Machine-learning estimates, not calculations

B6As(0001) (R-3m)/SrSe(100) (Fm-3m) stack
functional: surrogate r²SCAN+rVV10
work of separation: 0.9 J/m²

V2AlC(0001) (P6_3/mmc)/TaNi3(100) (Pmmn) stack
functional: surrogate r²SCAN+rVV10
work of separation: 5.19 J/m²

Na(110) (Im-3m)/ZrSe2(0001) (P-3m1) stack
functional: surrogate r²SCAN+rVV10
remark: this method failed a lab check: work of separation
work of separation: 1.22 J/m²

Ta4N5(100) (I4/m)/Pt2Ge3(100) (Pnma) stack
functional: surrogate r²SCAN+rVV10
work of separation: 2.33 J/m²

Hf(10-10) (P6_3/mmc)/PtSi(101) (Pnma) stack
functional: surrogate r²SCAN+rVV10
work of separation: 4.07 J/m²

Li3P(10-10) (P6_3/mmc)/GaSb(111)B (F-43m) stack
functional: surrogate r²SCAN+rVV10
work of separation: 0.98 J/m²

Fm-3m NbC(100) on P213 RhSi(110)
functional: surrogate r²SCAN+rVV10
work of separation: 2.42 J/m²

Pt(100) (Fm-3m)/YSi(111) (Cmcm) stack
functional: surrogate r²SCAN+rVV10
work of separation: 4.61 J/m²

Ni2In3(01-11) (P-3m1)/AlInN2(010) (Pmc2_1) [wurtzite (10-10)] stack
functional: surrogate r²SCAN+rVV10
remark: this method failed a lab check: work of separation
work of separation: 1.82 J/m²

I4/mcm Fe2B(101) on R-3m ScAlCO(01-12)
functional: surrogate r²SCAN+rVV10
remark: this method failed a lab check: work of separation
work of separation: 1.65 J/m²

RbSmO2(0001) (R-3m)/BeSe(111)A (F-43m) stack
functional: surrogate r²SCAN+rVV10
work of separation: 0.45 J/m²

P63/mcm Hf5Al3N(10-11) on Pm-3m SrMg(110)
functional: surrogate r²SCAN+rVV10
work of separation: 1.91 J/m²

WSe2(0001) (P6_3/mmc)/Sm2O2S(0001) (P-3m1) stack
functional: surrogate r²SCAN+rVV10
work of separation: 0.37 J/m²

Pd3Sn(110) (Pm-3m)/ZnSnP2(110) (I-42d) stack
functional: surrogate r²SCAN+rVV10
remark: this method failed a lab check: work of separation
work of separation: 2.31 J/m²

YPd3(100) (Pm-3m)/MoP(10-10) (P-6m2) stack
functional: surrogate r²SCAN+rVV10
work of separation: 3.26 J/m²

InI(010) (Cmcm)/ScNbO4(11-1) (P2/c) stack
functional: surrogate r²SCAN+rVV10
work of separation: 0.41 J/m²